Properties predicted by machine learning for materials that may not exist (not simulated directly):

an ML model of a learned potential run on amorphous (GeO2)0.857(Y2O3)0.143 finished: ρ = 3.94 g/cm3
an ML model of a learned potential run on amorphous Ge34Sb12S54 finished: ρ = 3.58 g/cm3
an ML model of a learned potential run on amorphous Ge35Si12Se53 finished: ρ = 4.19 g/cm3
an ML model of a learned potential run on amorphous Si0.71Sc0.15Mg0.14O1.276N0.339 finished: ρ = 2.71 g/cm3
an ML model of a learned potential run on amorphous Si25Sb5Te39Se31 finished: ρ = 4.05 g/cm3
an ML model of a learned potential run on amorphous Si0.56Zn0.4Ti0.04O1.067N0.356 finished: ρ = 3.17 g/cm3
an ML model of a learned potential run on amorphous (Y2O3)0.441(Al2O3)0.254(SiO2)0.305 finished: ρ = 4.12 g/cm3
an ML model of a learned potential run on amorphous Si82Y12Ta6 oxynitride with 18% N finished: ρ = 3.08 g/cm3
an ML model of a learned potential run on 87.6SiO2·7.9Al2O3·4.5La2O3 glass finished: ρ = 2.58 g/cm3
an ML model of a learned potential run on amorphous La0.62Mg0.38O1.088N0.148 finished: ρ = 5.16 g/cm3
an ML model of a learned potential run on amorphous (Al2O3)0.56(Y2O3)0.3(Ta2O5)0.14 finished: ρ = 4.68 g/cm3
an ML model of a learned potential run on amorphous (Y2O3)0.364(SiO2)0.45(Ta2O5)0.186 finished: ρ = 5.18 g/cm3
an ML model of a learned potential run on amorphous (SiO2)0.79(TiO2)0.21 finished: ρ = 2.37 g/cm3
an ML model of a learned potential run on amorphous Sb27Se31S42 finished: ρ = 4.20 g/cm3
an ML model of a learned potential run on amorphous Ge25As12Te41Se22 finished: ρ = 4.88 g/cm3
an ML model of a learned potential run on amorphous Ga18Ge19Si20S43 finished: ρ = 3.11 g/cm3